Rough figures, taken from calculations and perturbed at random

Task: estimate the approximate HSE06 result for sulfur on the oxygen site next to a missing oxygen atom in baddeleyite-type hafnia (remark: a level of S_O–v_O may be missing).
Answer: pairing energy for S_O (q = 0) + v_O (q = 0) -> (S_O-v_O) (q = 0) (isolated defects minus complex) 0.36 eV